Approximate values from a learned model for known or invented materials (not simulated directly):

When B2 La1 in P6/mmm is calculated with ML-r²SCAN, quasi-harmonic to first order, the r²SCAN orientation-averaged coefficient of linear thermal expansion at 300 K is 8.1 10⁻⁶/K.
We ran ML-r²SCAN+rVV10, quasi-harmonic to first order on ordered Cd0.75Zn0.25Te in I-42m and found that its r²SCAN orientation-averaged coefficient of linear thermal expansion at 300 K is 5.9 10⁻⁶/K.
When Sr4Cr5Si23B2 in Cm is calculated with ML-r²SCAN, quasi-harmonic to first order, the r²SCAN orientation-averaged coefficient of linear thermal expansion at 300 K is 8.6 10⁻⁶/K.
We ran ML-r2SCAN meta-GGA on Au21 Ge3 In3 La8 Pb21 in Pmmn and found that its direction-averaged coefficient of linear thermal expansion (CLTE) at 300 K is 16.0 10⁻⁶/K.